These calculated values have been blurred a little, so none is exact.

Property: formation energy of a vacancy; system: diffusion of Mo-site Re via Mo vacancies in molybdenum; approximate r²SCAN value: about 3.1 eV.
For vanadium migration by the vacancy mechanism in Co (P63/mmc, hcp, on Co's site, paired with a vacancy of Co), the approximate r²SCAN activation energy of the diffusion coefficient is 2.0 eV.
Result for a vacancy of Al next to a vacancy of O in rhombohedral LaAlO3 (R-3c) (remark: the host may rearrange around v_Al–v_O(+3); the host may rearrange around v_Al–v_O(+2)), approximate HSE06 level, trap level E<sub>t</sub> − E<sub>v</sub> (+3/+2): about 0.4 eV.
With the approximate PBE0 functional, the trap level E<sub>t</sub> − E<sub>v</sub> (0/−1) for Sr on La's site next to Zr on La's site in hexagonal La2O3 (P-3m1) (remark: the host may rearrange around Sr_La–Zr_La(-1)) works out to 5.64 eV.
Our approximate HSE06 estimate of the complex binding energy (isolated defects minus complex) for (Al<sub>B</sub>-N<sub>B</sub>)<sup>+1</sup> from Al<sub>B</sub><sup>0</sup> + N<sub>B</sub><sup>+1</sup> for Al<sub>B</sub>–N<sub>B</sub> in hexagonal boron nitride is about 0.81 eV.
For the solute energy difference (germanium interior minus silicon interior) for an interfacial Sn_Ge or Sn_Si defect in the Ge/Si(001) heterostructure (1.69×10¹⁴ atoms/cm²), the approximate r²SCAN value is 0.00 eV.
Property: E<sub>c</sub> − E<sub>F</sub> at the interface; system: a film of Pd(111) on Lu<sub>2</sub>Sn<sub>2</sub>O<sub>7</sub>(110) (remark: this method failed a lab check: a barrier's change between two metals on one substrate); approximate r²SCAN+rVV10 with HSE06 band edges value: about 1.81 eV.
For the Sb(0001)–ML Sb<sub>2</sub>Te<sub>3</sub> interface (remark: this method failed a lab check: a barrier's change between two contacts, against spectra), approximate r²SCAN+rVV10 with HSE06 band edges gives the E<sub>c</sub> − E<sub>F</sub> at the interface as -0.23 eV.
For Cu as an interstitial at the interface of GaP on Si(001) (1.69×10¹⁴ per cm²), we find the approximate HSE06 segregation energy E<sub>seg</sub> from the GaP interior to be about -0.7 eV.
